Estimates from a network trained on simulations for materials that may not exist

compound & space group & system & method & remark & result \\
\hline
melt-quenched amorphous Si$_{0.85}$Na$_{0.15}$O$_{1.775}$ & - & - & ML-r2SCAN with HSE06's shift & a learned potential made the glass; this method failed a lab check & predicted Tauc gap 6.98 eV \\
Mg$_{2}$Zn$_{2}$P$_{6}$N$_{12}$O & P$\bar{1}$, #2 & (01$\bar{2}$) face & ML-r²SCAN & - & ionization potential 5.53 eV \\